ML-r²SCAN predicts that ThLiPO [P4/nmm] has a predicted volume deformation potential of the band gap aV of 2.6 eV.
ML-r2SCAN+U predicts that CaMnF6 [No. 12] has a predicted volume deformation potential of the band gap aV of -0.7 eV.
ML-r2SCAN+rVV10 predicts that NbO(PO4) (niobium oxyphosphate) [No. 66] has a predicted volume deformation potential of the band gap aV of -2.7 eV.
ML-r2SCAN+rVV10 gives Ba16H18CuO10 [No. 2] a predicted volume deformation potential of the band gap aV of 0.9 eV.
ML-r²SCAN gives Ca3Al2Sb4 [No. 2] a predicted volume deformation potential of the band gap aV of 2.6 eV.
ML-r²SCAN gives Ag5InF8 [No. 82] a predicted volume deformation potential of the band gap aV of 0.7 eV.
ML-r²SCAN predicts that TlCl3 [Pnma] has a predicted volume deformation potential of the band gap aV of -0.3 eV.
ML-r2SCAN+U predicts that AcTi11O20 [P-1] has a predicted volume deformation potential of the band gap aV of 2.6 eV.
ML-r²SCAN gives Y2ZrO5 [No. 189] a predicted volume deformation potential of the band gap aV of -0.8 eV.
ML-r2SCAN+rVV10 gives Rb6Zr2ReCl18 [No. 121] a predicted volume deformation potential of the band gap aV of 1.0 eV.
ML-r2SCAN+rVV10 predicts that H3B3Se6 [No. 62] has a predicted volume deformation potential of the band gap aV of 1.8 eV.
ML-r²SCAN gives Cu2ZnTiS4 [No. 82] a predicted volume deformation potential of the band gap aV of -0.2 eV.
ML-r²SCAN gives Li3AlV4O13 [C2/c] a predicted volume deformation potential of the band gap aV of -0.3 eV.
ML-r²SCAN predicts that SrAgP [Pnma] has a predicted volume deformation potential of the band gap aV of -1.6 eV.
ML-r²SCAN predicts that Ba3Ga3Ge2SbO14 [No. 150] has a predicted volume deformation potential of the band gap aV of -5.2 eV.
ML-r²SCAN gives Cu3Si2Ge3P6 [No. 68] a predicted volume deformation potential of the band gap aV of 0.7 eV.
ML-r2SCAN+U+rVV10 gives C4H20MnF4O18V6 [No. 2] a predicted volume deformation potential of the band gap aV of 2.3 eV.
ML-r²SCAN predicts that KNi(NO2)3 [No. 146] has a predicted volume deformation potential of the band gap aV of 2.3 eV.
ML-r2SCAN+rVV10 predicts that SbAsSe [No. 62] has a predicted volume deformation potential of the band gap aV of 2.6 eV.
ML-r2SCAN+U gives Ag2FeMnO4 [No. 10] a predicted volume deformation potential of the band gap aV of 0.9 eV.
ML-r2SCAN+U gives Sr4Fe3BiB4O16 [No. 25] a predicted volume deformation potential of the band gap aV of 0.3 eV.
ML-r2SCAN+rVV10 predicts that KSbSe2 [No. 166] has a predicted volume deformation potential of the band gap aV of -1.3 eV.
ML-r²SCAN predicts that NaBaZr2F11 [P-1] has a predicted volume deformation potential of the band gap aV of -0.9 eV.
ML-r²SCAN gives SrLi6F8 [No. 148] a predicted volume deformation potential of the band gap aV of -5.2 eV.